Estimated by a model fitted to DFT

| formula | space group | system | theory | remark | result |
|---|---|---|---|---|---|
| wurtzite AlN | P63mc | H_i-Cr_i associate | surrogate HSE06 | shallow levels aren't counted | (2+/+) level relative to the valence band maximum 2.02 eV |
| c-In2O3 | - | F_O-Be_In associate | ML-estimated HSE06 | - | pairing energy (isolated defects minus complex) for neutral pair from neutral constituents 2.36 eV |
| wurtzite ZnO | P63mc | oxygen-vacancy-assisted migration of oxygen-site tellurium, q=+2 | estimated r2SCAN | - | migration barrier 2.32 eV |
| zincblende InP | F-43m | interstitial selenium (Se_i) diffusion, q=-2 | ML-r2SCAN | - | migration barrier 1.08 eV |
| beta-Ga2O3 | C2/m | vacancy of Ga next to interstitial Cu | surrogate HSE06 | - | pairing energy (isolated defects minus complex) for (v_Ga-Cu_i) (q = +2) from v_Ga (q = 0) + Cu_i (q = +2) 2.47 eV |
| 3C-SiC | F-43m | carbon-vacancy-assisted migration of carbon-site nitrogen, q=-1 | ML-estimated r2SCAN | - | migration barrier 3.85 eV |
| ordered Hf0.5Zr0.5O2 | Pc | Co_i-Ti_Hf associate, ordered alloy | ML-predicted HSE06 | - | pairing energy (isolated defects minus complex) for (Ti_Hf-Co_i) (q = -3) from Ti_Hf (q = -2) + Co_i (q = -1) 0.24 eV |
| rutile GeO2 | - | Cl_O-Ca_Ge associate | surrogate HSE06 | shallow levels aren't counted | (2+/+) level relative to the valence band maximum 0.02 eV |
| diamond cubic Si | Fd-3m | Be on Si's site next to Ga on Si's site | surrogate HSE06 | shallow levels aren't counted | (-/2-) level relative to the valence band maximum 0.48 eV |
| monoclinic HfO2 | P21/c | vanadium interstitial complexed with a carbon-for-oxygen substitution | surrogate HSE06 | shallow levels aren't counted | (-/2-) level relative to the valence band maximum 5 eV |
| 2H-WSe2 | - | C_i-Ti_W associate | surrogate HSE06 | - | pairing energy (isolated defects minus complex) for (Ti_W-C_i) (q = 0) from Ti_W (q = -2) + C_i (q = +2) 2.23 eV |
| tetragonal SrTiO3 | I4/mcm | Hf on Ti's site next to interstitial Ti | estimated HSE06 | - | pairing energy (isolated defects minus complex) for (Hf_Ti-Ti_i) (q = +2) from Hf_Ti (q = 0) + Ti_i (q = +2) -0.03 eV |
| α-quartz SiO2 | P3221 | Na_Si-B_Si associate | ML-estimated HSE06 | shallow levels aren't counted | (-/2-) level relative to the valence band maximum 3.25 eV |
| Si3N4 | P63/m | B migration by the interstitial mechanism, β-phase, charge +3 | estimated HSE06 | - | migration barrier 0.72 eV |
| zinc-blende GaAs | F-43m | Ag on Ga's site next to interstitial Cu | surrogate HSE06 | shallow levels aren't counted | (0/-) level relative to the valence band maximum 0.29 eV |
| wurtzite GaN | - | Ti_Ga-C_Ga associate | estimated HSE06 | shallow levels aren't counted | (+/0) level relative to the valence band maximum 2.99 eV |